Estimates, from a fitted model

Columns: ML-estimated atomic volume [Å³]; ML-estimated bulk modulus K [GPa]; ML-estimated highest zone-centre phonon frequency [THz]; ML-estimated formation enthalpy [eV/atom]; ML-estimated Young's modulus [GPa]
Cs0.01Tl0.99AuBr3: 31.6 17.2 6.6 -0.52 18.1
strontium vanadium cobalt oxide (SrV$_2$CoO$_7$): 13.01 66 28 -2.5 90
I$_{0.92}$Br$_{0.08}$: 42.9 8.1 6.4 -0.06 12.6
calcium aluminum iron fluoride (CaAl$_{0.9}$Fe$_{0.1}$F$_5$): 13.23 69 21 -3.9 98
Rb$_2$CdGe$_3$Se$_8$: 29.8 19.3 9.3 -0.70 27.8
PrBO$_3$ [#1]: 12.13 120 39 -3.4 135
TmCuSi$_{0.8}$B$_{0.2}$ [#194]: 17.06 105 13 -0.63 150
BaMgSO: 20.2 64 16 -2.5 92
Cr$_2$AsCN$_2$OF$_5$: 14.02 31.8 46 -1.7 52
samarium vanadium silver oxide (SmV$_4$AgO$_{12}$): 14.04 80 29 -2.5 76
Ti$_2$InPIr$_2$: 15.77 199 12 -0.9 212
Cs2C2O5ClH5S2: 16.35 14.3 99 -1.2 17.3
Na2ZnSbI7: 39.4 12.1 6.1 -0.80 14.5
CaH8SeO8 [P21/c]: 10.02 28.6 85 -1.3 34.5
KInAs2O7: 14.69 55 30 -1.7 77
MgNi$_2$(AsO$_4$)$_2$: 11.12 110 28 -1.7 153
cesium barium selenide (CsBaSe$_3$): 35.7 21.4 7.2 -1.4 28.9
Sr(AuAs)2: 21.5 74 5.7 -0.55 65
Zr-Pd-Au-Sn compound Zr$_{0.1}$Pd$_{2.572}$Au$_{0.48}$Sn$_{0.848}$: 16.06 156 6.3 -0.50 137
Gd2Re3Se6: 21.9 79 7.5 -1.0 90
K2Mg4Si4Ni2O15: 12.75 87 31 -2.8 111
Ca$_3$OsO$_5$Cl$_2$: 16.09 62 24 -2.5 72
Na$_6$Mo$_6$S$_2$O$_{25}$ [#5]: 13.85 39.7 32 -2.0 49.7
Sm$_2$B$_3$Rh: 14.45 143 20 -0.70 203